compound & symmetry & method & modulus of rigidity [GPa] \\
\hline
niobium zinc germanide Nb$_{2}$Zn$_{3}$Ge & Fmmm, No. 69 & ML-DFT-r2SCAN & 94 \\
copper rhodium telluride CuRh$_{2}$Te$_{4}$ & Fd$\bar{3}$m, No. 227 & ML-DFT-r2SCAN & 25 \\